Approximate values: calculated results with some random noise added.

With the approximate r²SCAN with hybrid band edges functional, the CBO (Al0.5Ta0.5O1.71N0.19 minus MoSe2) for Al0.5Ta0.5O1.71N0.19 in contact with MoSe2 monolayer (remark: a learned potential made the glass; this method failed its lab check) works out to 1.12 eV.
The approximate HSE data give the association energy (Al_{C}^× + P_{C}^• ⇌ (Al_{C}–P_{C})^•, positive if bound) for an aluminum–phosphorus defect pair (Al_{C}–P_{C}) in diamond (C) as about -0.76 eV.
Using approximate r²SCAN, we find that the upper bound on the 3D migration barrier for interstitial helium diffusion in rutile SnO2 (P4_2/mnm, q = 0) is about 1.8 eV.
The approximate r²SCAN value of the association energy (Al_{Si}′ + C_{N}^× ⇌ (Al_{Si}–C_{N})′, positive if bound) for an aluminum–carbon defect pair (Al_{Si}–C_{N}) in sinoite (Si2N2O) is -0.45 eV.
Our approximate HSE estimate of the E_seg (relative to bulk Si0.75Ge0.25) for the F interstitial at the interface between Si0.75Ge0.25 and the Si(001) substrate (1.69·10¹⁴ at./cm²) (remark: the alloy is an ordered stand-in) is 0.00 eV.
Q: What is the approximate r²SCAN migration barrier along [0 0 1] for Li migration by the interstitial mechanism in SiO2 (P3221, α-quartz, charge +1)? A: about 0.59 eV.
Using approximate HSE, we find that the migration barrier along [0 0 1] for the nitrogen–vacancy pair moving on the oxygen sublattice in polar orthorhombic HfO2 (Pca2_1, q = +1) is 1.19 eV.
Q: What is the approximate HSE association energy (Ti_{Si}^× + O_{i}^• ⇌ (Ti_{Si}–O_{i})^•, positive if bound) for a titanium–oxygen defect pair (Ti_{Si}–O_{i}) in 4H-SiC (P6_3mc)? A: about 0.99 eV.
Property: minimum energy found with respect to the nearest pair for charge -2 and defect–defect distance 3.15 Å; system: B on C's site next to Sc on Si's site in 4H-SiC (P63mc) (remark: B_C–Sc_Si can rearrange into a lower defect); approximate r²SCAN value: about -1.29 eV.
We consider bismuth sitting on arsenic or phosphorus sites where the In0.5Al0.5As layer meets the underlying InP(001) (1.43·10¹⁴ at./cm²), for which the approximate r²SCAN change in the band discontinuities ΔE_v and ΔE_c (In0.5Al0.5As minus InP) is 0.01 eV.
Note that the approximate r²SCAN+rVV10 with HSE06 band edges VBM of In2Se3-tet relative to InOBr for 1L-InOBr/1L-In2Se3-tet (remark: this method failed a lab check: barrier for holes) is about 2.87 eV.
For reference, the approximate HSE association energy (neutral defects, positive if bound) for an oxygen–phosphorus defect pair (O_{Se}–P_{Se}) in 2H-WSe2 is 0.0 eV.
The approximate r²SCAN migration energy (E_m) for three-dimensional transport for N migration by the vacancy mechanism in Sc2O3 (Ia-3, bixbyite, on O's site, paired with a vacancy of O, charge -1) is about 2.36 eV.
In the case of N on S's site next to N on S's site in 2H-WS2 (P63/mmc), the association energy (neutral defects, positive if bound) from approximate HSE is 0.54 eV.
For Al on Zr's site next to F on O's site in monoclinic ZrO2 (P21/c), the minimum energy found with respect to the nearest pair for charge 0 and defect–defect distance 4.81 Å expected from approximate r²SCAN is 0.55 eV.
Turning to a fluorine–antimony defect pair (F_{O}–Sb_{Ge}) in rutile GeO2 (P4_2/mnm), the approximate HSE metastable E_c − ε(0/+) amounts to about 0.57 eV.
The entry for the hydrogen interstitial at the interface between AlAs and the GaAs(001) substrate (1.56·10¹⁴ at./cm²) (remark: a nearly equal site gives another shift) records the approximate r²SCAN change in the band discontinuities ΔE_v and ΔE_c (AlAs minus GaAs) as about -0.09 eV.
Approximate HSE06 with spin–orbit coupling puts the energy change on segregation from the bulk for interstitial S in the amorphous film of an a-Ti0.50(Si,Ge)0.50/Si0.5Ge0.5 contact (site 3, 3 Ti, 1 Ge and 3 Si neighbors, sample 10) at -2.98 eV.
